# Estimates from a network trained on simulations for materials that may not exist (not simulated directly)

ML-DFT-HSE06 run on TaMgO3 (tantalum magnesium oxide) (space group R3) finished: electronic polarisability = 7 Å³ per formula unit